At the ML-r²SCANh level, π-GdBO₃ (C2/c) shows an electronic permittivity of 3.45.
At the ML-HSE06 hybrid DFT level, orthorhombic InScCdS₄ (Imma) shows an electronic permittivity of 6.06.
At the ML-r2SCAN meta-GGA level, trigonal ZnBeSeS (P3m1) shows an electronic permittivity of 5.60.
According to ML-r2SCAN meta-GGA, monoclinic BiBS₃O₁₂ (C2/c) has an electronic permittivity of 2.88.
According to ML-r²SCANh, orthorhombic GaBi₃O₆ (Cmc2₁) has an electronic permittivity of 5.33.
At the ML-r2SCAN meta-GGA level, triclinic Cu₂VK₂Sb₂PO₁₂ (P1̄) shows an electronic permittivity of 3.61.
According to ML-HSE06 hybrid DFT, CsGeTe2 (P21/c) has an electronic permittivity of 6.43.
According to ML-r²SCAN+U and HSE06, monoclinic NbCeO₄ (P2₁/c) has an electronic permittivity of 4.67.
At the ML-r²SCAN+U and HSE06 level, CoVMoO4 (C2/c) shows an electronic permittivity of 5.72.
According to ML-HSE06 hybrid DFT, Al5(PO4)4 (P-1) has an electronic permittivity of 2.74.
According to ML-r2SCAN meta-GGA, orthorhombic HfBa₈B₈O₂₂ (Imm2) has an electronic permittivity of 3.03.
According to ML-r2SCAN meta-GGA, orthorhombic HgNa₂SiO₄ (Pmn2₁) has an electronic permittivity by r2SCAN of 3.23.
At the ML-r2SCAN meta-GGA level, tetragonal Sc₇Ag₈LaBa₁₆O₃₂ (I4/mmm) shows an electronic permittivity by r2SCAN of 4.49.
According to ML-HSE06 hybrid DFT, triclinic VTaF₆ (P1̄) has an electronic permittivity of 2.49.
At the ML-r2SCAN meta-GGA level, monoclinic Co₂PoO₅ (C2/c) shows an electronic permittivity by r2SCAN of 9.2.
According to ML-HSEsol, rhombohedral In₁₂Na₄Sb₈Te₇S (R3̄m) has an electronic permittivity of 10.4.
At the ML-r²SCAN+U and HSE06 level, KCuO2 (Immm) shows an electronic permittivity of 3.50.
At the ML-HSE06 hybrid DFT level, Ca2CuTeO6 (P21/c) shows an electronic permittivity of 3.88.
At the ML-HSE06, on the structure from r²SCAN+U level, TiCr3O9 (Pa-3) shows an electronic permittivity of 4.84.
At the ML-HSE06 hybrid DFT level, trigonal Mo₇Sr₅As₁₂O₅₂ (P3̄1c) shows an electronic permittivity of 3.44.
According to ML-HSE06 hybrid DFT, triclinic Hg₂ZrMg₃Se₇ (P1̄) has an electronic permittivity of 7.23.
According to ML-r2SCAN meta-GGA, orthorhombic NbTlCs₃O₃F₃ (Aem2) has an electronic permittivity by r2SCAN of 3.19.
At the ML-r2SCAN meta-GGA level, monoclinic Hg₈Mg₇PbO₁₆ (C2/c) shows an electronic permittivity by r2SCAN of 5.08.
According to ML-HSE06 hybrid DFT, monoclinic Lu₂Sr₃O₆ (P2₁) has an electronic permittivity of 3.43.
According to ML-r2SCAN meta-GGA, triclinic AlCd₅Li₇Ge₃O₁₆ (P1) has an electronic permittivity by r2SCAN of 3.36.
According to ML-r²SCANh, monoclinic WSr₂O₅ (C2/c) has an electronic permittivity of 3.92.
At the ML-r²SCAN and r²SCAN+rVV10 level, monoclinic K₃SiS₃ (C2/m) shows an electronic permittivity of 3.46.
According to ML-r2SCAN meta-GGA, Ba2Zn9GeF24 (C2/m) has an electronic permittivity by r2SCAN of 2.55.
At the ML-HSE06 hybrid DFT level, trigonal CrSmTeO₆ (P3̄1c) shows an electronic permittivity of 3.78.
According to ML-HSE06 hybrid DFT, monoclinic C₁₂H₁₂CuN₄O₄ (C2/c) has an electronic permittivity of 2.81.
At the ML-r2SCAN meta-GGA level, Y2TiO5 (Cmc21) shows an electronic permittivity by r2SCAN of 3.99.
At the ML-HSE06 hybrid DFT level, monoclinic Ag₃InP₂S₈ (C2/m) shows an electronic permittivity of 5.77.